Surrogate-model predictions for possibly hypothetical materials.

## GeAs2Se4(3 5 2) (P4_2/m)
ML-r2SCAN+rVV10 results
E_surf: 0.26 J/m^2